Within ML-r2SCAN, Ag1 B2 Y1 (P4/mmm) is found to have a Debye temperature of 451 K. SrRhPdSi2 (I-4m2) was studied in ML-r2SCAN, where its reflectance at 450 nm equals 38.3 %.